non-crystalline zirconium calcium silicon oxynitride (Zr0.37Ca0.36Si0.27O1.255N0.257) was studied in ML-r2SCAN+rVV10 (remark: a learned potential made the glass), where its per-atom formation energy equals -3.05 eV atom⁻¹.
non-crystalline Y0.48Si0.28B0.24O1.64 was studied in ML-r2SCAN+rVV10 (remark: a learned potential made the glass), where its per-atom formation energy equals -3.34 eV atom⁻¹.
amorphous Co86Ti14 was studied in ML-r2SCAN (remark: a learned potential made the glass), where its per-atom formation energy equals 0.00 eV atom⁻¹.
non-crystalline InGaZnOx (In:Ga:Zn = 52:42:6) was studied in ML-r2SCAN+rVV10 (remark: a learned potential made the glass), where its per-atom formation energy equals -1.86 eV atom⁻¹.
Within ML-r2SCAN, a-Co0.73Si0.19P0.08 (remark: a learned potential made the glass) is found to have a per-atom formation energy of -0.14 eV atom⁻¹.
non-crystalline silicon zirconium calcium oxynitride (Si0.5Zr0.37Ca0.13O1.291N0.386) was studied in ML-r2SCAN+rVV10 (remark: a learned potential made the glass), where its per-atom formation energy equals -2.80 eV atom⁻¹.
amorphous Zr83Al12Si5 oxide was studied in ML-r2SCAN+rVV10 (remark: a learned potential made the glass), where its per-atom formation energy equals -3.58 eV atom⁻¹.
non-crystalline In0.41Ge0.31Se0.28 was studied in ML-r2SCAN+rVV10 (remark: a learned potential made the glass), where its per-atom formation energy equals -0.21 eV atom⁻¹.
amorphous Sn47In43Ga10 oxide was studied in ML-r2SCAN+rVV10 (remark: a learned potential made the glass), where its per-atom formation energy equals -1.79 eV atom⁻¹.
non-crystalline Si0.55Ni0.45 (ρ = 2.714 g/cm³) was studied in ML-r2SCAN+rVV10 (remark: a learned potential made the glass), where its per-atom formation energy equals -0.11 eV atom⁻¹.
amorphous Ge37Si13Se50 was studied in ML-r2SCAN+rVV10 (remark: a learned potential made the glass), where its per-atom formation energy equals -0.17 eV atom⁻¹.
Within ML-r2SCAN+rVV10, non-crystalline Si-C-N (12 at.% C and 6 at.% N, balance Si, ρ = 2.412 g/cm³) (remark: a learned potential made the glass) is found to have a per-atom formation energy of 0.17 eV atom⁻¹.
non-crystalline S0.68As0.32 was studied in ML-r2SCAN+rVV10 (remark: a learned potential made the glass), where its per-atom formation energy equals -0.02 eV atom⁻¹.
Within ML-r2SCAN+rVV10, non-crystalline Zr0.55Al0.22Hf0.16Si0.07O1.89 (remark: a learned potential made the glass) is found to have a per-atom formation energy of -3.53 eV atom⁻¹.
non-crystalline Ga0.73La0.27Ox was studied in ML-r2SCAN+rVV10 (remark: a learned potential made the glass), where its per-atom formation energy equals -2.50 eV atom⁻¹.
non-crystalline C0.9Pb0.06Al0.04 (ρ = 2.531 g/cm³) was studied in ML-r2SCAN+rVV10 (remark: a learned potential made the glass), where its per-atom formation energy equals 0.56 eV atom⁻¹.
non-crystalline Se0.58Sb0.29Sn0.13 was studied in ML-r2SCAN+rVV10 (remark: a learned potential made the glass), where its per-atom formation energy equals -0.24 eV atom⁻¹.
Within ML-r2SCAN+rVV10, amorphous P55B24Ta21 oxide (remark: a learned potential made the glass) is found to have a per-atom formation energy of -2.49 eV atom⁻¹.
Within ML-r2SCAN+rVV10, non-crystalline Pb0.34Si0.34Se0.32 (remark: a learned potential made the glass) is found to have a per-atom formation energy of -0.19 eV atom⁻¹.
Within ML-r2SCAN+rVV10, non-crystalline Hf0.32Sn0.27Si0.22In0.19O1.9 (remark: a learned potential made the glass) is found to have a per-atom formation energy of -2.64 eV atom⁻¹.
non-crystalline Si0.48Zr0.43K0.09 was studied in ML-r2SCAN (remark: a learned potential made the glass), where its per-atom formation energy equals -0.47 eV atom⁻¹.
Within ML-r2SCAN+rVV10, a-Fe0.73C0.27 (ρ = 1.818 g/cm³) (remark: a learned potential made the glass) is found to have a per-atom formation energy of 0.37 eV atom⁻¹.
a-Co0.65Hf0.16Nb0.14Ti0.05 was studied in ML-r2SCAN (remark: a learned potential made the glass), where its per-atom formation energy equals -0.04 eV atom⁻¹.
Within ML-r2SCAN, a-Co0.46Ni0.39Zr0.15 (remark: a learned potential made the glass) is found to have a per-atom formation energy of -0.06 eV atom⁻¹.